Estimates, from a fitted model

Columns: ML-estimated thermal conductivity κ [W/(m K)]; ML-estimated bulk modulus K [GPa]
Ba10SnP10, 1.1 39.2
B0.48In0.52N, 16 186
ZrS1.3Te0.7, 3.4 36.7
Eu3TaS7, 1.2 68
CsI3Na2, 0.67 13.2
Ta3MnBi5, 3.0 67
Lu3Ga5O12 (LuGG), 7.4 183
TbGaO3, 5.7 188
LiY0.62Lu0.38F4, 4.3 84
Eu0.45Sr2.55Si4, 1.6 53
KAg9Te5, 0.21 43.8
Nd2AgHO3, 1.7 98
Na2HfTeO6, 3.5 140
CoMgO14Sc5Sm3, 2.4 177
Lu5Te7, 1.7 39.8
Ti0.9In0.1, 5.7 104
KAg5Te3, 0.21 36.1
SmAl1.01Fe0.04O0.96, 4.4 103
Mg2Ge0.11Si0.89, 4.6 55
Ba7As4Se13, 0.72 28.2
Cu0.75H0.25BiSeO, 0.8 65
Be0.13Zn0.87Se, 4.8 69
CaBiSeO (P4/nmm), 3.2 56
Cs2S3F, 0.56 13.8